Rough figures, taken from calculations and perturbed at random

| formula | space group | system | method | result |
|---|---|---|---|---|
| alpha-Al2O3 | R-3c | F on O's site next to a vacancy of O | approximate HSE06 | binding energy of the -1 complex 1.59 eV |
| 4H-SiC | P63mc | Ge on Si's site next to Ti on Si's site | approximate HSE06 | stabilization energy of the pair in Ge_Si(0) + Ti_Si(0) → Ge_Si–Ti_Si(0) -0.13 eV |
| monoclinic HfO2 | - | Ca on the Hf sublattice next to the O monovacancy | approximate HSE06 | binding energy (attraction positive) for Ca_Hf(-2) + v_O(0) → Ca_Hf–v_O(-2) 0.03 eV |